Rough figures, taken from calculations and perturbed at random

With approximate HSE06, we obtain for the Cᵢ-B_Si associate in 4H-carborundum a charge-state transition level (1+/0) referenced to the VBM of 2.08 eV.